ML estimates.

| Formula | Space group | System | Method | Remark | Result |
|---|---|---|---|---|---|
| CuCdZnAlTe4 | I-4 | Al vacancy defect (VAl) | ML-r2SCAN with HSE06 band edges | further charges may be stable | (0/-) charge transition level above the VBM 0.35 eV |
| MgHfNb2N4 | P2/m | (101) surface | ML-DFT (r2SCAN) | - | specific surface energy 1.57 J/m² |
| double-layer Ta2CS2 | - | - | ML-r2SCAN+rVV10 | this method failed a lab check | work of separation 0.385 J/m² |
| La4CoTe2 | I4/mmm | - | ML-r2SCAN+rVV10 | - | ΔH_f -1.04 eV atom⁻¹ |
| Ag2TeRh2S3O16 | P212121 | at 300 K | ML-DFT (r2SCAN) | - | isotopically pure lattice thermal conductivity 0.95 W/mK |
| amorphous Se12Si32Sb7Te35S14 | - | - | ML-r2SCAN+D3 | a learned potential made the glass | predicted E_g (without band tails) 1.60 eV |
| Tl(0001) deposited on SiC(11−20) (4H structure) | - | - | ML-r2SCAN+rVV10 | this method failed a lab check | work of separation 1.23 J/m² |
| Fe(110) on TaSi2(10−11) (C40 structure) | - | - | ML-r2SCAN+rVV10 | this method failed a lab check | work of separation 4.01 J/m² |
| MoTe2(0001) (P6_3/mmc)/Bi2Se3(0001) (R-3m) heterojunction | - | - | ML-r2SCAN+rVV10 with HSE06 band edges | - | hole barrier from MoTe2 into Bi2Se3 0.57 eV |
| Ag2HgGeS4 | I-4 | - | ML-r2SCAN+D4 | - | average lattice thermal conductivity κ_L at 300 K without isotope scattering (Boltzmann transport equation, r2SCAN) 0.303 W/mK |
| K3LiSc6Ag2Se12 | Cmcm | - | ML-r2SCAN+rVV10 | - | ΔH_f -1.66 eV atom⁻¹ |
| In0.375Al0.25Ga0.375As0.375Sb0.625/In0.75Ga0.25As0.5P0.5 (substrate: In0.75Al0.25As(001)) | - | - | ML-HSE06 with spin–orbit coupling | this method failed a lab check | electron barrier from In0.375Al0.25Ga0.375As0.375Sb0.625 into In0.75Ga0.25As0.5P0.5 -0.49 eV |